Machine-learning estimates, not calculations

| Crystal | Functional | Remark | Work of separation [J/m²] |
|---|---|---|---|
| Pt(001) on YTaO4(010) (M′-fergusonite structure) | ML-r2SCAN+rVV10 | this method failed a lab check: a work of adhesion's change between two substrates | 0.9 |
| orthorhombic CaNb₂O₄(011)/hexagonal BN(0001) junction | ML-r2SCAN+rVV10 | - | 0.6 |
| cubic TiC(100)/pyrite-type PdSb₂(100) junction | ML-r2SCAN+rVV10 | - | 1 |
| hexagonal WC(101̄0)/cubic CdTe(100) junction | ML-r2SCAN+rVV10 | this method failed a lab check: work of separation | 0.6 |
| cuprite Cu₂O(110)/rhombohedral LaAlO₃(112̄0) junction | ML-r2SCAN+rVV10 | - | 1.4 |
| cubic Ir(111)/rhombohedral YOF(0001) junction | ML-r2SCAN+rVV10 | this method failed a lab check: work of separation | 0.5 |
| F-43m CdTe(111)B on R-3m Bi2Te3(0001) | ML-r2SCAN+rVV10 | - | 0.3 |
| cubic Fe(110)/monoclinic As₂Te₃(100) junction | ML-r2SCAN+rVV10 | this method failed a lab check: work of separation | 2.3 |
| Pm-3m RuAl(100) on Fm-3m ZrN(100) | ML-r2SCAN+rVV10 | - | 3.9 |
| tetragonal VNi₃(001)/hexagonal close-packed Lu(0001) junction | ML-r2SCAN+rVV10 | - | 4.2 |
| TiSi₂(021) (Cmcm)/rhombohedral Sb₂Te₃(0001) junction | ML-r2SCAN+rVV10 | this method failed a lab check: work of separation | 0.5 |
| cubic PbS(100)/tetragonal SrS₂(001) junction | ML-r2SCAN+rVV10 | - | 0.6 |
| R-3c LaCuO3(11-20) on Im-3m Nb(110) | ML-r2SCAN+rVV10 | - | 5.9 |
| P-3m1 Ta2C(10-10) on R-3m TlErS2(0001) | ML-r2SCAN+rVV10 | this method failed a lab check: work of separation | 1.7 |
| R-3m Sb(0001) on I4/mmm Ba4Sb2O(001) | ML-r2SCAN+rVV10 | this method failed a lab check: work of separation | 0.5 |
| P-3m1 Sc2C(0001) on Cm ScAl3N4(010) [wurtzite (11-20)] | ML-r2SCAN+rVV10 | this method failed a lab check: work of separation | 2.3 |